formula & theory & remark & mass density (ρ) [g/cc] \\
\hline
amorphous LuMgAlO$_x$ (Lu:Mg:Al = 56:39:5) & ML-r2SCAN+rVV10 & a learned potential made the glass & 7.12 \\
amorphous Si-Ca-O-N (cation ratio Si:Ca = 86:14, N/(N+O) = 0.5) & ML-r2SCAN+rVV10 & a learned potential made the glass & 2.78 \\
amorphous ZnGaSiO$_x$ (Zn:Ga:Si = 63:27:10) & ML-r2SCAN+rVV10 & a learned potential made the glass & 5.02 \\
amorphous GeInMgO$_x$ (Ge:In:Mg = 51:30:19) & ML-r2SCAN+rVV10 & a learned potential made the glass & 5.05 \\